{"formula": "tetragonal Co8Ni7As8Rh", "sg": "P-4m2, #115", "xc": "ML-DFT-r2SCAN", "cohesive energy [eV atom⁻¹]": 4.26}